formula & theory & remark & formation energy [eV per atom] \\
\hline
amorphous Si74Mg26 oxynitride with 11% N & ML-r²SCAN+rVV10 & a learned potential made the glass & -2.7 \\
a-ZrO$_2$-HfO$_2$-La$_2$O$_3$ (21 mol% HfO$_2$ and 10.5 mol% La$_2$O$_3$, balance ZrO$_2$) & ML-r²SCAN+rVV10 & a learned potential made the glass & -3.7 \\
a-Y$_2$O$_3$-CaO-SnO$_2$ (35.1 mol% Y$_2$O$_3$ and 17.6 mol% SnO$_2$, balance CaO) & ML-r²SCAN+rVV10 & a learned potential made the glass & -3.3 \\
amorphous Hf53Al29Si18 oxide & ML-r²SCAN+rVV10 & a learned potential made the glass & -3.4 \\